Estimates, from a fitted model

# ML-estimated highest zone-center phonon frequency [cm⁻¹]; ML-estimated incompressibility [GPa]; ML-estimated volume per atom [Å^3]; ML-estimated Debye temperature [K]; ML-estimated formation enthalpy [eV atom⁻¹]
O₃Te₁₆Y₄ 386, 38.7, 28.7, 170, -1.1
AsMgNaO₄ 910, 72, 12.12, 500, -2.2
PRe 457, 239, 13.85, 400, -0.38
CeO₆SV 1162, 78, 13.30, 390, -2.6
Ti4CrS8 399, 77, 17.71, 420, -1.5
ZrWO4 745, 225, 11.17, 520, -2.9
F₄NaOV 976, 22.3, 13.61, 300, -2.8
BaN₂O₈Si₂ 1357, 45.0, 13.78, 350, -2.0
SrCa2Al2N4 759, 113, 14.04, 550, -1.3
Cmcm CCr₂Y 572, 137, 13.88, 470, -0.27
NdPSe₄ 445, 35.4, 27.1, 200, -1.0
B₃LaLi₆O₉ 1374, 75, 10.17, 540, -2.7
AsNdNiRh₂Se₈ 277, 74, 20.7, 250, -0.74
Ca₂F₇Rh 605, 65, 13.26, 380, -3.2
CeGeRe 257, 94, 21.0, 220, -0.55
Co₇V₆Zn₂₄ 306, 123, 13.56, 350, -0.13
Cd₀.₅₃Mg₀.₄₇Se 287, 51, 27.0, 210, -1.1
La2Li0.71Cu0.29O4 662, 116, 13.55, 380, -3.2
MnPS0.82Se2.18 547, 32.8, 22.9, 200, -0.55
Pnma BaY2S4 328, 65, 25.5, 300, -2.5
NaNdO₈W₂ 921, 101, 13.21, 320, -2.7
KSr₂Nb₂.₇Ru₀.₃O₁₀ 895, 102, 14.18, 420, -2.9
F₅K₂Rh 577, 32.7, 15.33, 290, -2.5
NbBr2O 645, 28.7, 23.0, 200, -1.8